Estimates from a network trained on simulations for real and hypothetical materials.

When a Ge self-interstitial (Ge_i) in Cs2GeSi (I-4c2) is calculated with ML-r2SCAN with HSE06 band edges (remark: further charges may be stable), the acceptor level (0/-) above Ev is 1.3 eV.
When a Se vacancy (V_Se) in SnSeS (P-3m1) is calculated with ML-DD-RSH-CAM (remark: further charges may be stable), the acceptor level (0/-) above Ev is 1.7 eV.
When Li at the Cd position (Li_Cd) in cadmium indium telluride (I-4) is calculated with ML-r2SCAN+rVV10 with HSE06 band edges (remark: further charges may be stable), the acceptor level (0/-) above Ev is 0.1 eV.
When Ge at the Te position (Ge_Te) in Cd4TeSe3 (R3m) is calculated with ML-HSE06 (remark: further charges may be stable), the acceptor level (0/-) above Ev is 0.8 eV.